{"compound": "tetragonal ordered SrLa2Sn1.5Ge0.5", "space_group": "P-4m2, tetragonal", "method": "ML-r2SCAN meta-GGA", "estimated bandgap [eV]": 0.00}
{"compound": "orthorhombic Sc5Rh6Ga", "space_group": "Immm, orthorhombic", "method": "ML-r2SCAN meta-GGA", "estimated bandgap [eV]": 0.00}
{"compound": "trigonal Ta2Nb2N3", "space_group": "P3m1, trigonal", "method": "ML-r2SCAN meta-GGA", "estimated bandgap [eV]": 0.00}
{"compound": "tetragonal Li2Ag5SrO8", "space_group": "P-4m2, tetragonal", "method": "ML-r2SCAN meta-GGA", "estimated bandgap [eV]": 0.00}
{"compound": "tetragonal Ir4MoCr5", "space_group": "P4/mmm, tetragonal", "method": "ML-r2SCAN meta-GGA", "estimated bandgap [eV]": 0.00}
{"compound": "Zn(HSeO3)2", "space_group": "P21/c", "method": "ML-r2SCAN meta-GGA", "estimated bandgap [eV]": 4.74}
{"compound": "monoclinic ordered SrSnTe1.5Se0.5", "space_group": "P2_1/m, monoclinic", "method": "ML-r2SCAN+rVV10", "estimated bandgap [eV]": 0.90}
{"compound": "Ca3Ge8In", "space_group": "R3m", "method": "ML-r2SCAN meta-GGA", "estimated bandgap [eV]": 0.00}
{"compound": "cubic ZrNi2Zn", "space_group": "Fm-3m, cubic", "method": "ML-r2SCAN meta-GGA", "estimated bandgap [eV]": 0.00}
{"compound": "monoclinic CsRbKH3", "space_group": "P2_1/m, monoclinic", "method": "ML-r2SCAN+rVV10", "estimated bandgap [eV]": 3.04}
{"compound": "monoclinic TeZn3AlSnSb3", "space_group": "Cm, monoclinic", "method": "ML-r2SCAN meta-GGA", "estimated bandgap [eV]": 0.32}
{"compound": "orthorhombic Ga2GeO4F2", "space_group": "Pnma, orthorhombic", "method": "ML-r2SCAN meta-GGA", "estimated bandgap [eV]": 3.86}
{"compound": "rhombohedral CaCrSe2", "space_group": "R-3m, rhombohedral", "method": "ML-r2SCAN meta-GGA", "estimated bandgap [eV]": 0.00}
{"compound": "orthorhombic Sc2ZrCo", "space_group": "Cmcm, orthorhombic", "method": "ML-r2SCAN meta-GGA", "estimated bandgap [eV]": 0.00}
{"compound": "orthorhombic SnTi2O6", "space_group": "Pnma, orthorhombic", "method": "ML-r2SCAN+U", "estimated bandgap [eV]": 3.09}
{"compound": "orthorhombic LuGePO", "space_group": "Pmc2_1, orthorhombic", "method": "ML-r2SCAN meta-GGA", "estimated bandgap [eV]": 0.00}